{"compound": "V3Mo5", "space_group": "Immm", "method": "ML-r²SCAN", "K0 [GPa]": 246}
{"compound": "RuPd15Be16", "space_group": "Fm-3m", "method": "ML-r²SCAN", "K0 [GPa]": 194}
{"compound": "InTeO4", "space_group": "P2_1/c, No. 14", "method": "ML-r2SCAN+rVV10", "K0 [GPa]": 146}
{"compound": "ZrW2O8", "space_group": "P-3m1", "method": "ML-r²SCAN", "K0 [GPa]": 27.5}
{"compound": "lithium tantalum nitride (LiTa2N3)", "space_group": "P3_112, No. 151", "method": "ML-r2SCAN+rVV10", "K0 [GPa]": 273}
{"compound": "strontium indium silicide (SrIn2Si2)", "space_group": "I4/mmm, No. 139", "method": "ML-r²SCAN", "K0 [GPa]": 54}
{"compound": "Ba18In3Fe6WN25", "space_group": "C2/c, No. 15", "method": "ML-r²SCAN", "K0 [GPa]": 67}
{"compound": "Rb2Ge5", "space_group": "C2/m", "method": "ML-r2SCAN+rVV10", "K0 [GPa]": 29.7}